# Surrogate-model predictions for real and hypothetical materials (not simulated directly)

When Sc5Si2Bi in I4/mcm is calculated with ML-DFT (r2SCAN), the total magnetic moment per atom is 0.28 Bohr magnetons per atom.
We ran ML-DFT (r2SCAN) on TlAgZrF₆ in P312, no. 149 and found that its E_coh (SOC) is 4.6 eV atom⁻¹.
When TaB2 in P6/mmm is calculated with ML-DFT (r2SCAN), the ε″ (interband, 1 eV) is 25.
When Ba₄Mg₇GaSn₃ in I4/mmm, no. 139 is calculated with ML-DFT (r2SCAN), the Pugh ratio (K/G) is 1.4.